Rough figures, taken from calculations and perturbed at random.

According to approximate r2SCAN, the rigid work of separation for a crystalline Hf3TaN4 gate on ZrO2, with 4.5 O/nm² at the interface (remark: a learned potential made the glass) equals about 5.6 J/m^2.
Estimated rigid work of separation for a RuW gate on ZrO2 (remark: a learned potential made the glass) (approximate r2SCAN): 2.20 J/m^2.
What does approximate r2SCAN+rVV10 give for the unrelaxed W_sep of monolayer InSe contacted by Al(100)? 0.40 J/m^2.
System: monolayer α-In2Se3 (octahedral In down) on Ag(110); functional: approximate r2SCAN+rVV10; unrelaxed W_sep: 0.96 J/m^2.
Turning to monolayer Bi2Se3 contacted by Au(110), the approximate r2SCAN+rVV10 unrelaxed W_sep amounts to about 0.9 J/m^2.
For monolayer PdSe2 contacted by Re(10-10) (remark: the sheet didn't stay whole), approximate r2SCAN+rVV10 gives the unrelaxed W_sep as 5.35 J/m^2.
For crystalline Hf3WN4 on amorphous ZrO2 with 2 O/nm² between them (remark: a learned potential made the glass), the approximate r2SCAN rigid work of separation is 4.90 J/m^2.
The approximate r2SCAN+rVV10 functional places the unrelaxed W_sep for monolayer ZrS3 on 1T-TaSe2 at 0.17 J/m^2.
As for monolayer SnS contacted by ZrSiSe, the unrelaxed W_sep with approximate r2SCAN+rVV10 comes out at about 0.24 J/m^2.
The value we adopt for the approximate r2SCAN rigid work of separation of a largely disordered Hf3Os gate on HfO2, with 2 O/nm² at the interface (remark: a learned potential made the glass) is about 3.8 J/m^2.
The entry for a largely disordered PbTa gate on ZrO2, with 7 O/nm² at the interface (remark: a learned potential made the glass) records the approximate r2SCAN rigid work of separation as about 1.86 J/m^2.
The approximate r2SCAN+rVV10 value of the unrelaxed W_sep for monolayer GeSe on Cu(111) is about 1.52 J/m^2.
